Ti$_{3}$Sc$_{2}$Er$_{5}$ (Pm$\bar{3}$m) was studied in ML-DFT (r2SCAN), where its interband contribution to ε$_{2}$ at 0.5 eV equals 55.
Within ML-r2SCAN+rVV10, Ir$_{2}$ZrSb$_{2}$ (P4/nmm) is found to have an interband contribution to ε$_{2}$ at 0.5 eV of 36.
Au$_{8}$Si (Cmmm) was studied in ML-DFT (r2SCAN), where its interband contribution to ε$_{2}$ at 0.5 eV equals 115.
Within ML-DFT (r2SCAN), Y5Ti6Ga8Au11 (C2/m) is found to have an interband contribution to ε$_{2}$ at 0.5 eV of 50.
Mg$_{2}$Pt$_{2}$Pd$_{3}$ (C2/m) was studied in ML-DFT (r2SCAN), where its interband contribution to ε$_{2}$ at 0.5 eV equals 78.
Within ML-DFT (r2SCAN), Ga$_{2}$Ag$_{5}$Ba (Immm) is found to have an interband contribution to ε$_{2}$ at 0.5 eV of 69.
RhInSbO (P4/nmm) was studied in ML-DFT (r2SCAN), where its interband contribution to ε$_{2}$ at 0.5 eV equals 12.
Within ML-r2SCAN+rVV10, BaNiPuSe3 (Cmcm) is found to have an interband contribution to ε$_{2}$ at 0.5 eV of 9.
Within ML-DFT (r2SCAN), Cu$_{3}$PdSr$_{2}$ (R$\bar{3}$m) is found to have an interband contribution to ε$_{2}$ at 0.5 eV of 50.
Within ML-DFT (r2SCAN), HfAs2 (C2/m) is found to have an interband contribution to ε$_{2}$ at 0.5 eV of 31.
Within ML-DFT (r2SCAN), Ni5SnP (P4/mmm) is found to have an interband contribution to ε$_{2}$ at 0.5 eV of 47.
Ir$_{2}$Ag$_{3}$In$_{3}$LaSr$_{3}$ (Cmcm) was studied in ML-DFT (r2SCAN), where its interband contribution to ε$_{2}$ at 0.5 eV equals 73.
BaAl3Ga (P21/m) was studied in ML-DFT (r2SCAN), where its interband contribution to ε$_{2}$ at 0.5 eV equals 50.
Hf3Co2Pt (P4/mmm) was studied in ML-DFT (r2SCAN), where its interband contribution to ε$_{2}$ at 0.5 eV equals 58.
Within ML-DFT (r2SCAN), In$_{3}$Au$_{4}$MgBa$_{2}$ (P$\bar{4}$m2) is found to have an interband contribution to ε$_{2}$ at 0.5 eV of 70.
Within ML-DFT (r2SCAN), GaCo$_{4}$Ti (Pmmn) is found to have an interband contribution to ε$_{2}$ at 0.5 eV of 73.
Within ML-DFT (r2SCAN), VNbCu₂Ge₄ (P4mm, tetragonal) is found to have an interband contribution to ε$_{2}$ at 0.5 eV of 24.
Zr$_{4}$Co$_{5}$Ca$_{2}$ (Fmmm) was studied in ML-DFT (r2SCAN), where its interband contribution to ε$_{2}$ at 0.5 eV equals 47.
Sn$_{3}$Zr$_{4}$ (I$\bar{4}$3d) was studied in ML-DFT (r2SCAN), where its interband contribution to ε$_{2}$ at 0.5 eV equals 56.
Sc$_{6}$Ni$_{2}$Ag$_{2}$GePt$_{3}$ (Cmc2$_{1}$) was studied in ML-DFT (r2SCAN), where its interband contribution to ε$_{2}$ at 0.5 eV equals 79.
AlCu$_{4}$In$_{2}$Sb$_{3}$ (P$\bar{4}$m2) was studied in ML-DFT (r2SCAN), where its interband contribution to ε$_{2}$ at 0.5 eV equals 61.
PtSn$_{7}$Be$_{2}$Ti$_{7}$Sc$_{7}$ (Pnma) was studied in ML-DFT (r2SCAN), where its interband contribution to ε$_{2}$ at 0.5 eV equals 49.
Pr21Fe8C12Al7 (Fm-3m) was studied in ML-DFT (r2SCAN), where its interband contribution to ε$_{2}$ at 0.5 eV equals 47.
Within ML-DFT (r2SCAN), Zn$_{20}$ScYLa$_{2}$ (Cm) is found to have an interband contribution to ε$_{2}$ at 0.5 eV of 87.